README: all listed values are machine-learned estimates of what the stated method would give and should not be cited as calculations or measurements. Some random noise has been added.

With exchange and correlation described by ML-HSE06, the interstitial-to-cluster binding energy for a vacancy whose nearest neighbours include two Ge in Si with vanadium at an interstitial site attached (remark: all defects neutral) is 3.1 eV.
Estimated best-site segregation energy (interface minus semiconductor interior) for the Sb_Si substitutional defect at the interface between YSb and Si(001) (remark: an idealized interface) (ML-r2SCAN): -1.79 eV.
If you need the pair binding energy (energy of the isolated neutral defects minus that of the neutral pair) for the nearest-neighbour configuration of Ta on a host lattice site and a substitutional Cr atom in Ge, ML-HSE06 gives 1.9 eV.
For C (Fd-3m) containing the Cu interstitial and an extra B atom between lattice sites as nearest neighbours, we find the ML-HSE06 defect binding energy (pair and separate parts all uncharged, positive means bound) to be 4.16 eV.
Method: ML-HSE06; property: neutral-state binding energy; structure: the nearest-neighbour configuration of an extra vanadium atom between lattice sites and the Zr_i defect in SiGe; value: 1.3 eV.
According to ML-r2SCAN+rVV10, the relaxed work of separation for the In(101)/YF3(010) (β-YF3 structure) stack with 9.9e14 atoms/cm² of Mg between the layers (remark: this method failed a lab check: a work of adhesion's change between two substrates) equals 0.5 J/m².
The bulk-to-interface transfer energy (dopant energy at the best interface site minus that in the semiconductor) obtained with ML-r2SCAN for the Be_Si substitutional defect at an interface site in the Bi/Si(111) stack (remark: an idealized interface) is -0.98 eV.
ML-r2SCAN predicts the energy of segregation (dopant at the optimal interface site minus dopant in the semiconductor) for VSi2 (CrSi2 type) on Ge(110) with an interstitial W atom at the interface (remark: an idealized interface) to be -3.8 eV.
Q: What is the ML-r2SCAN relaxed separation work for a layer of Cu(111) on a substrate of TeO2(101) (paratellurite structure) with an amount of S equivalent to 0.56 ML sandwiched between them (remark: not checked against measurements)? A: 0.1 J/m².
For a system consisting of a substitutional Sn atom at the buried interface of ScAg-covered Si(110) (remark: an idealized interface), the ML-r2SCAN best-site segregation energy (interface minus semiconductor interior) is about 0.0 eV.
